At the ML-HSE06 level, the (100) face of Al₃Sr₂BaF₁₈ [#4] (from the bulk band edges) shows an electron affinity of 6.92 eV.

According to ML-HSE06, the (0001) face of TlGa₃B₄O₁₂ [#148] (from the bulk band edges) has an electron affinity of 4.53 eV.

According to ML-r²SCAN+rVV10, the (0001) face of ordered CaTe₀.₂₅S₀.₇₅ [#160] (from the bulk band edges) has an electron affinity of 2.26 eV.

According to ML-HSE06, the (201) face of SnIn₃ZnP₅ [#21] (from the bulk band edges) has an electron affinity of 4.08 eV.

At the ML-r²SCAN level, the (201̄) face of ordered AgGaSe₁.₅S₀.₅ [#5] (from the bulk band edges) shows an electron affinity of 4.68 eV.

According to ML-HSE06, the (0001) face of ordered W₀.₅Mo₀.₅S₂ [#187] (from the bulk band edges) has an electron affinity of 4.22 eV.

According to ML-r²SCAN, the (010) face of ScVO₈S₂ [#14] (from the bulk band edges) has an electron affinity of 4.85 eV.

At the ML-HSE06 level, the (010) surface of Ca2GeO4 [P21/c] (from the bulk band edges) shows an electron affinity of 1.30 eV.

At the ML-r²SCAN level, the (110) face of TaGa₂O₅ [#33] (from the bulk band edges) shows an electron affinity of 3.42 eV.

At the ML-r²SCAN+U level, the (010) surface of Fe2CuMoC2O8 [Cc] (from the bulk band edges) shows an electron affinity of 3.51 eV.

At the ML-HSE06 level, the (101̄) face of HgCaTe₂ [#8] (from the bulk band edges) shows an electron affinity of 3.99 eV.

According to ML-r²SCAN, the (0001) face of LaRuF₆ [#148] (from the bulk band edges) has an electron affinity of 5.45 eV.

At the ML-HSE06 level, the (100) surface of MnSc2O4 [Fd-3m] (from the bulk band edges) shows an electron affinity of 0.98 eV.

At the ML-HSE06 level, the (110) face of Sc₂MgTeO₆ [#15] (from the bulk band edges) shows an electron affinity of 2.27 eV.

According to ML-HSE06, the (100) surface of ZrSnIn [F-43m] (from the bulk band edges) has an electron affinity of 3.62 eV.

At the ML-r²SCAN level, the (001) face of CuAgRbSi₄O₁₀ [#2] (from the bulk band edges) shows an electron affinity of 3.55 eV.

According to ML-r²SCAN, the (001) face of calcium squarate [#141] (from the bulk band edges) has an electron affinity of 3.26 eV.

According to ML-HSE06, the (010) face of Al₂TeO₆ [#58] (from the bulk band edges) has an electron affinity of 4.40 eV.

According to ML-HSE06, the (101̄) face of NbOAs [#14] (from the bulk band edges) has an electron affinity of 4.26 eV.

At the ML-r²SCAN level, the (010) face of AgBa₂F₈ [#71] (from the bulk band edges) shows an electron affinity of 6.78 eV.

According to ML-HSE06, the (112̄0) face of WCuO₃ [#161] (from the bulk band edges) has an electron affinity of 4.54 eV.

According to ML-r²SCAN, the (213̄4) face of zinc metastannate [#148] (from the bulk band edges) has an electron affinity of 5.54 eV.

At the ML-r²SCAN level, the (100) face of Ag₂K₂GeO₄ [#2] (from the bulk band edges) shows an electron affinity of 2.35 eV.

At the ML-r²SCAN+rVV10 level, the (101) surface of Zn2CdTe3 [Cc] (from the bulk band edges) shows an electron affinity of 3.82 eV.